Output of a DFT surrogate for materials that may not exist (not first-principles results).

formula & space group & case & method & remark & result \\
\hline
amorphous As70Y30 oxide & - & - & ML-r²SCAN & a learned potential made the glass & ΔEf -2.40 eV/atom \\
IrInLaO6 & P-31c & - & ML-r²SCAN & - & static dielectric constant κ 24.3 \\
LuKGeSe4 & Cmm2 & - & ML-r2SCAN+rVV10 & - & hole effective mass mp* 0.78 m0 \\
TiGa2ZnO6 & I2_12_12_1 & - & ML-r²SCAN & - & predicted bandgap 3.06 eV \\
Rh (111)/B-type pentoxide-structured Ta2O5 (100) & - & - & ML-r2SCAN+rVV10 with HSE06 band edges & - & electron Schottky barrier 1.21 eV \\
Sn2TiY18S9O6 & Pmm2 & - & ML-r²SCAN & - & B0 96 GPa \\
interface of AlxGa1−xAs (x = 0.5) with In0.1875Al0.8125As0.875Sb0.125 grown on GaAs(001) & - & - & ML-HSE06 + SOC & this method failed a lab check & conduction band offset Ec(In0.1875Al0.8125As0.875Sb0.125) − Ec(Al0.5Ga0.5As) -0.28 eV \\
sodium manganese silicate (Na2MnSiO4) & Pmmm & - & ML-r2SCAN+U & - & predicted bandgap 2.56 eV \\
interface of In0.125Al0.875As0.375P0.625 with AlxGa1−xSb (x = 0.4375) grown on AlP0.6875Sb0.3125(001) & - & - & ML-HSE06 + SOC & this method failed a lab check & conduction band offset Ec(Al0.4375Ga0.5625Sb) − Ec(In0.125Al0.875As0.375P0.625) 0.18 eV \\
In2AuZr & P4/mmm & - & ML-r²SCAN & - & predicted bandgap 0.00 eV \\
AgGa2AsTe2 & I-4m2 & - & ML-r²SCAN & - & high-frequency dielectric constant ε∞ (r2SCAN) 11.5 \\
lutetium niobate (LuNbO4) & C2/c & N(O) defect & ML-r2SCAN with HSE06 band edges & further charges may be stable & charge-state transition level (0/1-) referenced to the VBM 1.83 eV \\
interface of In0.625Al0.375As0.5P0.5 with InAs1−xPx (x = 0.875) grown on InP(001) & - & - & ML-HSE06 + SOC & this method failed a lab check & valence band offset Ev(In0.625Al0.375As0.5P0.5) − Ev(InAs0.125P0.875) 0.00 eV \\
In3TeSeS & P1 & - & ML-HSEsol & - & predicted bandgap 1.29 eV \\
NbVGaC & P-6m2 & - & ML-r²SCAN & - & B0 184 GPa \\
31.2Y2O3–58.2ZrO2–10.6La2O3 glass (mol%) & - & - & ML-r²SCAN & a learned potential made the glass & static k value 21.8 \\